These calculated values have been blurred a little, so none is exact

Task: estimate the approximate DFT-HSE06 result for Ga on Zn's site next to interstitial O in InGaZnO4 (space group P2/m) (an ordered alloy).
Answer: charge-state transition level (1-/1+) referenced to the VBM 1.94 eV

Task: estimate the approximate DFT-HSE06 result for a defect pair of Ta replacing Hf and La replacing Zr in ordered Hf0.5Zr0.5O2 (space group #7) (an ordered alloy) (remark: some electrons of La_Zr–Ta_Hf(-4) may be the host's own).
Answer: charge-state transition level (4-/1-) referenced to the VBM 5.16 eV